## tetragonal GeCo4Zn8 [No. 139]
ML-r2SCAN results
DOS at the Fermi level: 0.333 per eV per atom

## triclinic SrLi5P3 [No. 2], Ba_{P}
ML-HSE06 results
remark: further charges may be stable
donor ionization energy (+/0): 0.34 eV

## tetragonal MgAl2Sn2Pd2Ru [No. 107]
ML-r2SCAN results
small-sphere absorption in water over the 400–700 nm range: 14.2 μm²/μm³

## hexagonal Hf3CoAl3Ge2 [No. 189]
ML-r2SCAN results
imaginary part of the interband dielectric function at 1.25 eV: 24.8

## triclinic Cs10MnAs14O3SV2 [No. 1]
ML-r²SCAN+rVV10 results
net magnetic moment μ: 0.006 Bohr magnetons per atom

## tetragonal MgCd2HgSe4 [No. 82]
ML-r²SCAN+rVV10 and r²SCAN results
hole–LO-phonon Fröhlich coupling α_h: 1.30

## monoclinic Sr21Ca3In8Re16Pt24 [No. 6]
ML-r2SCAN results
spin-orbit-corrected cohesive energy E_coh: 4.82 eV per atom

## Ba2ZnNbO6 [I4/mmm]
ML-r2SCAN results
DFT+SOC formation energy: -2.67 eV per atom